{"compound": "interface of BaSn0.25Ti0.75O3 with SrZr0.5Sn0.5O3, strained to BaSn0.5Ge0.5O3 (001)", "method": "an ML model of a dielectric-dependent hybrid+SOC", "remark": "this method failed a lab check", "valence band offset of BaSn0.25Ti0.75O3 with respect to SrZr0.5Sn0.5O3 [eV]": 0.63}
{"compound": "InBiO3", "space_group": "Pnma", "system": "(310) slab, from the bulk band edges", "method": "ML-DFT (r2SCAN)", "VBM depth below vacuum [eV]": 5.97}
{"compound": "Sr2TiO3F2", "space_group": "P4/nmm", "system": "N replacing O (N_O)", "method": "ML-DD-RSH-CAM", "remark": "further charges may be stable", "(−/0) level relative to the valence band maximum [eV]": 3.33}
{"compound": "MgPbAlNbO6", "space_group": "R3", "method": "ML-DFT (r2SCAN)", "heat of formation [eV atom⁻¹]": -2.70}
{"compound": "C15H11AsOS2", "space_group": "Cc", "method": "ML-DFT (r2SCAN)", "shear modulus of elasticity [GPa]": 4.13}
{"compound": "AgGaCl4", "space_group": "P21/c", "method": "ML-hybrid DFT (HSE06)", "estimated electronic band gap [eV]": 4.40}
{"compound": "Mn2V2O7 (manganese(II) pyrovanadate)", "space_group": "Pm", "system": "vanadium on the Mn site, growth conditions most conducive to defect formation", "method": "ML-r2SCAN with HSE06 band edges", "remark": "further charges may be stable", "defect formation energy with EF halfway between the VBM and CBM [eV]": 0.36}
{"compound": "Ru2P/Si(111) interface, with P segregation", "method": "ML-r2SCAN with HSE06 band edges", "remark": "this method failed a lab check", "n-type SBH [eV]": 0.44}